Output of a DFT surrogate for known or invented materials (not calculations)

1. amorphous Sn77Zr16Ge7 oxide: ML-r²SCAN+rVV10 (remark: a learned potential made the glass) formation energy -2.03 eV/atom
2. Ba1 O4 Sb2 (space group P42/mbc): ML-DFT-HSE06 predicted band gap 3.59 eV